Approximate values: calculated results with some random noise added.

Method: approximate r2SCAN+rVV10; property: ideal work of separation (W_sep); structure: the Ti(0001)/LaRh2(111) interface; value: about 3.79 J m⁻².
Checked the approximate r2SCAN+rVV10 ideal work of separation (W_sep) for the Ge2Sb2Te5(0001)/GdNbO4(010) interface and got 0.75 J m⁻².
With the approximate r2SCAN+rVV10 functional, the ideal work of separation (W_sep) for the CsO(011)/rhombohedral InSe(0001) interface works out to about 0.41 J m⁻².
Modelling Ir(111) on ZrO2(100) (polar orthorhombic hafnia structure) (remark: this method failed a lab check: a work of adhesion's change between two substrates) with approximate r2SCAN+rVV10, one finds that the separation work is about 1.96 J m⁻².
The approximate r2SCAN+rVV10 ideal work of separation (W_sep) for the PbS(110)/trigonal SiO2(01-11) interface is 0.67 J m⁻².
Turning to the LaCuO2(01-12)/SrNiF6(10-10) interface, the approximate r2SCAN+rVV10 ideal work of separation (W_sep) amounts to 1.8 J m⁻².
Turning to the In2O3(110)/BaI2(101) interface, the approximate r2SCAN+rVV10 ideal work of separation (W_sep) amounts to 0.61 J m⁻².
For the Te(10-10)/Al4C3(0001) interface, we find the approximate r2SCAN+rVV10 ideal work of separation (W_sep) to be about 0.6 J m⁻².
System: the BaAg5(10-10)/YSb(100) interface; functional: approximate r2SCAN+rVV10; ideal work of separation (W_sep): about 1.58 J m⁻².
Result for the SnSe(010) [Cmcm]/Sc2O2S(0001) interface, approximate r2SCAN+rVV10 level, ideal work of separation (W_sep): 0.24 J m⁻².
Turning to the Fe–Pb bimetal interface, the approximate r2SCAN W_sep amounts to about 1.74 J m⁻².
